{"compound": "tetragonal lead lanthanum magnesium sulfide PbLa₂MgS₅", "space_group": "I4/mcm", "method": "ML-DFT-HSE06", "estimated bandgap energy [eV]": 2.27}
{"compound": "triclinic strontium manganese oxide Sr₁₆Mn₈O₂₉", "space_group": "P1", "method": "ML-DFT-HSE06", "estimated bandgap energy [eV]": 2.79}
{"compound": "monoclinic C₁₃H₁₉NO₇", "space_group": "P2₁", "method": "ML-DFT-HSE06", "estimated bandgap energy [eV]": 5.30}
{"compound": "monoclinic C₇H₁₁CuI₂N₂", "space_group": "C2/m", "method": "ML-DFT-HSE06", "estimated bandgap energy [eV]": 2.98}
{"compound": "Be8AlGa7N8O8", "space_group": "Pca21", "method": "ML-G0W0 with spin-orbit coupling", "estimated bandgap energy [eV]": 5.00}
{"compound": "monoclinic C₁₂H₁₂CaN₂O₈", "space_group": "P2₁/c", "method": "ML-DFT-HSE06", "estimated bandgap energy [eV]": 3.89}
{"compound": "monoclinic CaCu₂GeS₄", "space_group": "C2/m", "method": "ML-DFT-HSE06", "estimated bandgap energy [eV]": 1.85}
{"compound": "trigonal zirconium tin chloride ZrSnCl₆", "space_group": "P3̄1c", "method": "ML-DFT-HSE06", "estimated bandgap energy [eV]": 3.54}
{"compound": "tetragonal Au₅BO₄", "space_group": "I4/m", "method": "ML-DFT-HSE06", "estimated bandgap energy [eV]": 0.65}
{"compound": "Na3Mg2FeO6", "space_group": "C2/m", "method": "ML-DFT-HSE06", "estimated bandgap energy [eV]": 2.61}
{"compound": "monoclinic Cs₂GaAsSe", "space_group": "C2/m", "method": "ML-HSE06+D3", "estimated bandgap energy [eV]": 1.97}
{"compound": "tetragonal barium platinum hydride BaPtH₃", "space_group": "I4/mmm", "method": "ML-DFT-HSE06", "estimated bandgap energy [eV]": 1.31}
{"compound": "tetragonal Cd₂AsI", "space_group": "I4̄2d", "method": "ML-DFT-HSE06", "estimated bandgap energy [eV]": 1.48}
{"compound": "monoclinic Ag₃BrF₂", "space_group": "Cc", "method": "ML-DFT-HSE06", "estimated bandgap energy [eV]": 1.65}
{"compound": "triclinic B₃₀H₁₅IN₉", "space_group": "P1", "method": "ML-DFT-HSE06", "estimated bandgap energy [eV]": 1.83}
{"compound": "Sr3V2O2S6", "space_group": "C2/m", "method": "ML-DFT-HSE06", "estimated bandgap energy [eV]": 1.94}